Estimates for ideal, clean interfaces

crystal	functional	remark	work of separation (WoS) [J/m2]
Pnma La2TiO5(001) on P4mm BaTiO3(110)	ML-r²SCAN+rVV10	-	1.55
orthorhombic Sc2Se3(001) covered by cubic Rb2Se(110)	ML-r²SCAN+rVV10	-	0.68
tetragonal TiAl3(101) covered by hexagonal NiAs(10-10)	ML-r²SCAN+rVV10	-	2.83
Fm-3m HfN(100) on Pm-3m NdZn(100)	ML-r²SCAN+rVV10	-	2.1
monoclinic Nb2Se3(10-1) covered by orthorhombic MoP2(111)	ML-r²SCAN+rVV10	-	0.7
Pm-3n Mo3Si(100) on P6/mmm ScB2(10-11)	ML-r²SCAN+rVV10	-	3.42
Pm-3m Sc3InN(100) on P4/mbm Nb3Si2(100)	ML-r²SCAN+rVV10	-	3.09
trigonal Li2CeP2(0001) covered by WC-type MoP(0001)	ML-r²SCAN+rVV10	this method failed a lab check: work of separation	2.5